O6TaV2 in #5 by ML-r2SCAN+U => predicted minimum vertical gap between the valence and conduction bands 0.8 eV